MnNi12Cu3 in P4/mmm by ML-r2SCAN meta-GGA => energy of the lowest-lying plasmon 10 eV
Pb6Y10O21 in P-1, #2 by ML-HSE06 hybrid DFT => estimated min. direct gap (incl. SOC) 3.2 eV
Zn2MnRuN4 in I-4m2, #119 by ML-r2SCAN meta-GGA => maximum local magnetic moment 2.6 μ_B
K2CaI4 in C2/m, #12 by ML-r2SCAN+rVV10 => hole density-of-states effective mass 2.8 mₑ